Surrogate-model predictions

## ScAl3(100) on NdSb(100)
ML-predicted r²SCAN+rVV10 results
work of separation W_sep: 1.31 J/m²

## K3P(10-10) on Ba3P2O8(0001)
ML-predicted r²SCAN+rVV10 results
work of separation W_sep: 0.79 J/m²